Fd-3m La2Zr2O7(110) on P42/mnm MgF2(101), fit 2
functional: ML-r2SCAN+rVV10 with HSE06 band edges
valence band discontinuity ΔEv (positive if higher in La2Zr2O7): 3.2 eV

NbSe5 (space group C2/m, #12)
functional: ML-DFT (r2SCAN)
Drude plasma frequency: 2.9 eV

Co2CuGe2 (013) surface (space group Pmma, #51)
functional: ML-DFT (r2SCAN)
workfunction: 4.7 eV

AuZnTe (space group P4/mmm)
functional: ML-r2SCAN+rVV10
Drude plasma frequency: 6.1 eV